Estimates, from a fitted model

Columns: ML-estimated energy gap [eV]; ML-estimated atomic volume Ω [Å³ per atom]; ML-estimated enthalpy of formation ΔH_f [eV atom⁻¹]
LaSI: 3.53, 32.1, -2.22
BiMnV0.75Nb0.25O5: 1.87, 13.99, -2.05
PbH3CCl3: 3.77, 18.14, -0.57
ZnAg3Bi3S7: 1.07, 22.7, -0.34
YCd4Bi3O10: 2.80, 15.30, -1.60
Li2Cr2GeSe6: 1.07, 21.2, -0.82
Na9Fe2S3Br7: 2.37, 25.1, -1.46
Mn7Ag4As6O24: 2.92, 12.93, -1.58
Cs0.96Rb0.04AgBr2: 3.50, 33.9, -1.31
K2CeAg3O4: 2.21, 18.64, -1.59
Zn3SnS5: 2.63, 21.3, -0.80
Sn0.64In0.36Bi2Te4: 0.25, 32.9, -0.26
Gd2In10Ag2Te19: 0.71, 33.5, -0.55
LuMgO3: 5.39, 11.31, -3.32
KSrYb5O9: 4.19, 14.25, -3.45
BiISe0.1S0.9: 1.50, 30.2, -0.40
Sm3DyWO9: 3.65, 13.63, -3.44
Ba3Te9Bi4 [Pnma]: 0.33, 36.4, -0.85
Rb2NaYMo3O12: 3.84, 17.37, -2.41
rhombohedral RbYSe2 [R-3m, No. 166]: 3.25, 30.2, -2.00
Ca3Er2Cl2O5: 5.71, 16.63, -3.47
Cs2Ti7Se15: 0.38, 25.8, -1.30
BaNd2(P2O7)2: 7.10, 13.49, -3.14
Zn3SnBi2S8: 1.63, 23.0, -0.63